## a-SrO-ZrO2 (39 mol% ZrO2, balance SrO)
ML-r2SCAN+rVV10 results
remark: a learned potential made the glass
E-modulus: 72 GPa

## a-C6H29Na65 (2.103 g/cc)
ML-r2SCAN+rVV10 results
remark: a learned potential made the glass
E-modulus: 32.0 GPa

## amorphous B32Fe57Zr11 alloy
ML-r²SCAN results
remark: a learned potential made the glass; the modulus is about 15% above a fully relaxed glass's
E-modulus: 184 GPa

## amorphous Se67Te19Si14
ML-r2SCAN+rVV10 results
remark: a learned potential made the glass
E-modulus: 13.6 GPa

## a-Zr0.47Nb0.29La0.24OxNy (N/(N+O) = 0.15)
ML-r2SCAN+rVV10 results
remark: a learned potential made the glass
E-modulus: 112 GPa

## amorphous Si70Al30 oxynitride with 47% N
ML-r2SCAN+rVV10 results
remark: a learned potential made the glass
E-modulus: 169 GPa

## amorphous Mo64W36
ML-r²SCAN results
remark: a learned potential made the glass; the modulus is about 15% above a fully relaxed glass's
E-modulus: 192 GPa

## amorphous As32Ge11Se57
ML-r2SCAN+rVV10 results
remark: a learned potential made the glass
E-modulus: 15.4 GPa

## a-Te0.86Sn0.14O2
ML-r2SCAN+rVV10 results
remark: a learned potential made the glass
E-modulus: 49.3 GPa

## a-Ge0.94Zr0.06OxNy (N/(N+O) = 0.76)
ML-r2SCAN+rVV10 results
remark: a learned potential made the glass
E-modulus: 124 GPa

## amorphous In45Zn31C19La5 oxide
ML-r2SCAN+rVV10 results
remark: a learned potential made the glass
E-modulus: 91 GPa

## a-As15Ge14Te71
ML-r2SCAN+rVV10 results
remark: a learned potential made the glass
E-modulus: 19.4 GPa

## a-S12Ta51Te37
ML-r2SCAN+rVV10 results
remark: a learned potential made the glass
E-modulus: 62 GPa

## a-B42Fe49Sc9
ML-r²SCAN results
remark: a learned potential made the glass; the modulus is about 15% above a fully relaxed glass's
E-modulus: 201 GPa

## amorphous Ge32As12Sb6Te50
ML-r2SCAN+rVV10 results
remark: a learned potential made the glass
E-modulus: 25.0 GPa

## a-P7S48Te45
ML-r2SCAN+rVV10 results
remark: a learned potential made the glass
E-modulus: 16.3 GPa